MoNi3 on H-terminated diamond(001) | ML-DFT (r2SCAN) | interfacial energy: 2.55 J/m^2
SnF4(001)/BaMg2As2(0001) junction | ML-r2SCAN+rVV10 with HSE06 band edges | E_v(SnF4) - E_v(BaMg2As2): -5.38 eV
YGaO3 [R-3] | ML-DFT (r2SCAN) | shear modulus G: 62 GPa
melt-quenched amorphous (P2O5)0.515(SiO2)0.348(HfO2)0.136 | ML-DFT (r2SCAN) (remark: a learned potential made the glass) | static dielectric constant: 5.15